Surrogate-model predictions

Compound  Theory  Remark  Work of separation (WoS) [J/m^2]
R-3m Cs2O(10-14) on P4/nmm LaCuOSe(102)  estimated r²SCAN+rVV10  -  0.72
cubic MgPd(100) on tetragonal Zr<sub>9</sub>S<sub>2</sub>(001)  estimated r²SCAN+rVV10  -  3.92
cubic LaTe(100) on antiperovskite Ti<sub>3</sub>InN(100)  estimated r²SCAN+rVV10  -  1.33
CsCl-type TmTl(110) on monoclinic BaBiO<sub>3</sub>(111)  estimated r²SCAN+rVV10  this method failed a lab check: work of separation  3.68
body-centered tetragonal In(110) on trigonal SnS<sub>2</sub>(0001)  estimated r²SCAN+rVV10  this method failed a lab check: work of separation  0.43
Fd-3m HfMo2(100) on Cmcm V2B3(010)  estimated r²SCAN+rVV10  -  4.78
tetragonal MnAl(201) on orthorhombic In<sub>4</sub>Se<sub>3</sub>(100)  estimated r²SCAN+rVV10  this method failed a lab check: work of separation  1.75
hexagonal Hf<sub>3</sub>Al<sub>3</sub>C<sub>5</sub>(0001) on tetragonal TiAl(001)  estimated r²SCAN+rVV10  -  3.82